Estimated by a model fitted to DFT

1. tetragonal TiH2 (101) covered by cubic NdHg (100): ML-predicted r²SCAN+rVV10 separation work 1.9 J/m2
2. Pm-3n Nb3Pt(110) on Fm-3m PbSe(110): ML-predicted r²SCAN+rVV10 (remark: this method failed a lab check: work of separation) separation work 2.55 J/m2
3. monoclinic Ca3WO6 (001) covered by tetragonal BaTiO3 (100): ML-predicted r²SCAN+rVV10 separation work 2.94 J/m2
4. interface between Ce (111) and MoN-terminated MoN (11−20) (δ-MoN type): ML-predicted r²SCAN+rVV10 (remark: this method has passed no lab check, and failed one on pairs that react) ideal work of separation (W_sep) 3.52 J/m2
5. cubic ZrRh3 (110) covered by tetragonal NbIr (110): ML-predicted r²SCAN+rVV10 separation work 5.15 J/m2
6. cubic BeS (100) covered by cubic Lu2Ti2O7 (100): ML-predicted r²SCAN+rVV10 separation work 1.5 J/m2
7. trigonal CaCd2Sb2 (0001) covered by orthorhombic Ag2BaSnSe4 (010): ML-predicted r²SCAN+rVV10 separation work 0.36 J/m2
8. interface between Rh (111) and V2O5 (001) (shcherbinaite type): ML-predicted r²SCAN+rVV10 (remark: this method failed a lab check: a work of adhesion's change between two substrates) ideal work of separation (W_sep) 1 J/m2